Properties predicted by machine learning.

1. monoclinic Sr2PdRh (space group P21/m): ML-r²SCAN interband contribution to ε2 at 1.25 eV 13.8
2. orthorhombic Sr2AlRh3 (space group Fmm2): ML-r²SCAN interband contribution to ε2 at 1.25 eV 24.0
3. tetragonal HfZrMoPt (space group P4mm): ML-r²SCAN interband contribution to ε2 at 1.25 eV 31.3
4. Ba3Pt2Ag9 (space group Immm): ML-r²SCAN interband contribution to ε2 at 1.25 eV 20.3
5. orthorhombic BaPt3Zn2 (space group Cmmm): ML-r²SCAN interband contribution to ε2 at 1.25 eV 23.0
6. rhombohedral Ba3Pt7Cu2 (space group R-3m): ML-r²SCAN interband contribution to ε2 at 1.25 eV 26.8
7. triclinic TiGe2PdSe8 (space group P1): ML-r²SCAN+rVV10 interband contribution to ε2 at 1.25 eV 8.8
8. orthorhombic TmCoS2 (space group Amm2): ML-r²SCAN interband contribution to ε2 at 1.25 eV 7.9
9. cubic YPtZn2 (space group F-43m): ML-r²SCAN interband contribution to ε2 at 1.25 eV 25.7
10. orthorhombic CuIrV4 (space group Amm2): ML-r²SCAN interband contribution to ε2 at 1.25 eV 47.9
11. tetragonal Cd3Sn5Pt8 (space group I-42m): ML-r²SCAN interband contribution to ε2 at 1.25 eV 28.7
12. orthorhombic La3PtSe (space group Pnma): ML-r²SCAN interband contribution to ε2 at 1.25 eV 26.3
13. tetragonal YHf4N4 (space group I4/m): ML-r²SCAN interband contribution to ε2 at 1.25 eV 29.7
14. orthorhombic CeW2B6 (space group Immm): ML-r²SCAN interband contribution to ε2 at 1.25 eV 34.6
15. MnHf8Te6 (space group Pmmn): ML-r²SCAN+rVV10 interband contribution to ε2 at 1.25 eV 17.2
16. TaAl4ZnPt8Au8 (space group C2/m): ML-r²SCAN interband contribution to ε2 at 1.25 eV 34.8